Q: What does ML-r2SCAN+rVV10 give for orthorhombic W2MoSe3S3 (No. 36)?
A: The hole mass is 0.90 m_e.

Task: estimate the ML-DFT-r2SCAN result for orthorhombic Rb4InAsRh2S8 (No. 74).
Answer: hole mass 2.38 m_e

Task: estimate the ML-DFT-r2SCAN result for monoclinic CsLa(CO3)2 (No. 15).
Answer: hole mass 4.7 m_e

Q: What does ML-r2SCAN+rVV10 give for rhombohedral HgIn14Se14 (No. 146)?
A: The hole mass is 0.98 m_e.

Q: What does ML-r2SCAN+rVV10 give for trigonal KBaScBr6 (No. 163)?
A: The hole mass is 6.6 m_e.

Task: estimate the ML-DFT-r2SCAN result for monoclinic CaAg2F8 (No. 14).
Answer: hole mass 6.2 m_e

Q: What does ML-r2SCAN+rVV10 give for orthorhombic KNa2AgBr4 (No. 63)?
A: The hole mass is 2.38 m_e.

Task: estimate the ML-r2SCAN+rVV10 result for tetragonal TlNbO3 (No. 99).
Answer: hole mass 0.74 m_e

Q: What does ML-r2SCAN+U give for triclinic ZnCuF4 (No. 2)?
A: The hole mass is 11.7 m_e.

Q: What does ML-r2SCAN+rVV10 give for tetragonal As2Se5 (No. 87)?
A: The hole mass is 1.15 m_e.

Q: What does ML-r2SCAN+rVV10 give for rhombohedral ordered Ba0.5Sr0.5S (No. 166)?
A: The hole mass is 0.97 m_e.

Q: What does ML-r2SCAN+rVV10 give for willemite (Zn2SiO4)?
A: The hole mass is 5.7 m_e.

Q: What does ML-r2SCAN+rVV10 give for double perovskite Cs2CuSbCl6?
A: The hole mass is 0.48 m_e.

Q: What does ML-r2SCAN+rVV10 give for C4H12CuN2O6 (C2/c)?
A: The hole mass is 21.0 m_e.

Task: estimate the ML-r2SCAN+U result for orthorhombic Li2BiCrF8 (No. 65).
Answer: hole mass 10.9 m_e

Q: What does ML-r2SCAN+U give for triclinic Bi2Sc4O9 (No. 1)?
A: The hole mass is 3.7 m_e.

Task: estimate the ML-r2SCAN+rVV10 result for rhombohedral ZrHSCl (No. 160).
Answer: hole mass 0.99 m_e

Task: estimate the ML-r2SCAN+rVV10 result for C15H8ClNO2 (P-1).
Answer: hole mass 6.9 m_e

Task: estimate the ML-r2SCAN+rVV10 result for monoclinic TmLuC3N6 (No. 12).
Answer: hole mass 1.61 m_e

Task: estimate the ML-r2SCAN+rVV10 result for N8H20NiO4P2Re4 (P21/c).
Answer: hole mass 7.9 m_e

Task: estimate the ML-r2SCAN+rVV10 result for trigonal HgAs2 (No. 164).
Answer: hole mass 0.284 m_e

Task: estimate the ML-r2SCAN+rVV10 result for NaKZn2P2 (P-3m1).
Answer: hole mass 0.45 m_e

Task: estimate the ML-DFT-r2SCAN result for monoclinic In(O2)(PO4) (No. 14).
Answer: hole mass 9.8 m_e

Q: What does ML-DFT-r2SCAN give for Sr4Rh7O15 (P1)?
A: The hole mass is 10.1 m_e.

Q: What does ML-r2SCAN+rVV10 give for orthorhombic Ba2MgP2 (No. 72)?
A: The hole mass is 0.60 m_e.

Task: estimate the ML-DFT-r2SCAN result for H10C9S9N4 (P-1).
Answer: hole mass 5.3 m_e

Task: estimate the ML-DFT-r2SCAN result for triclinic Li9Ta3Ni9O22 (No. 1).
Answer: hole mass 7.4 m_e

Task: estimate the ML-r2SCAN+rVV10 result for hexagonal H37C20N11Cl6O6 (No. 182).
Answer: hole mass 11.9 m_e

Q: What does ML-DFT-r2SCAN give for rhombohedral NaInSe2 (No. 166)?
A: The hole mass is 0.92 m_e.

Task: estimate the ML-r2SCAN+rVV10 result for rhombohedral Na3LuCl6 (No. 148).
Answer: hole mass 5.0 m_e

Q: What does ML-r2SCAN+rVV10 give for triclinic C10H14MnN4O8 (No. 2)?
A: The hole mass is 20.7 m_e.

Q: What does ML-r2SCAN+U+rVV10 give for trigonal Na3ReCl6 (No. 163)?
A: The hole mass is 10.2 m_e.